Output of a DFT surrogate for known or invented materials.

[ML-r²SCAN] LuBO₃ (Pnma, #62): isotopically pure average lattice thermal conductivity at 300 K (r2SCAN, BTE) = 5.5 W/mK